{"compound": "tetragonal PdNiNbTa (101) surface", "space_group": "P4mm, tetragonal", "method": "ML-r2SCAN", "WF [eV]": 4.2}
{"compound": "amorphous Hf75Al25 oxynitride with 7% N", "method": "ML-r2SCAN", "remark": "a learned potential made the glass", "static relative permittivity": 18}